Estimates for ideal, clean interfaces

surrogate r2SCAN+rVV10 predicts that orthorhombic Rb2PtS2(001) with a tetragonal SrMoO4(001) overlayer has a work of separation of 0.43 J/m².
surrogate r2SCAN+rVV10 predicts that trirutile MgTa2O6(100) with an orthorhombic NbB(010) overlayer (remark: this method failed a lab check: work of separation) has a work of separation of 2.06 J/m².
surrogate r2SCAN+rVV10 predicts that rhombohedral IrF3(0001) with a rhombohedral Ga2O3(0001) overlayer has a work of separation of 2.74 J/m².
surrogate r2SCAN+rVV10 predicts that CsCl-type TlCl(100) with a WC-type ZrTe(10-10) overlayer (remark: this method failed a lab check: work of separation) has a work of separation of 0.29 J/m².
surrogate r2SCAN+rVV10 gives Pnma Pt3Ge2(001) on P63/mmc Co(10-10) a work of separation of 2.78 J/m².
surrogate r2SCAN+rVV10 predicts that P42/mnm Ti2N(110) on Pnnm Pd2B(010) has a work of separation of 4.36 J/m².
surrogate r2SCAN+rVV10 predicts that I41/amd Sn(110) on P63/mmc NiSb(0001) has a work of separation of 2.63 J/m².
surrogate r2SCAN+rVV10 gives fcc Rh(110) with an orthorhombic PtGe2(101) overlayer a work of separation of 3.64 J/m².
surrogate r2SCAN+rVV10 gives α-BaCu2S2(100) with a cubic NiAl(110) overlayer (remark: this method failed a lab check: work of separation) a work of separation of 1.76 J/m².
surrogate r2SCAN+rVV10 predicts that tetragonal BiOCl(001) with a fcc Ac(100) overlayer (remark: this method failed a lab check: work of separation) has a work of separation of 0.9 J/m².
surrogate r2SCAN+rVV10 predicts that orthorhombic ZrPtGe(001) with a bcc Ta(111) overlayer has a work of separation of 4.73 J/m².
surrogate r2SCAN+rVV10 predicts that bcc Mo(110) with a CsCl-type YbIn(110) overlayer has a work of separation of 3.09 J/m².